{"compound": "half-Heusler DyNiSb(110)/monoclinic yttrium orthosilicate (11-1) junction", "method": "ML-r²SCAN+rVV10 with HSE06 band edges", "remark": "4f levels left out", "valence band offset (DyNiSb relative to Y2SiO5) [eV]": 4.55}
{"compound": "P-3m1 Pr2O3(01-11) on R-3m Cs2O(0001)", "method": "ML-r²SCAN+rVV10 with HSE06 band edges", "remark": "4f levels left out", "valence band offset (Pr2O3 relative to Cs2O) [eV]": -3.70}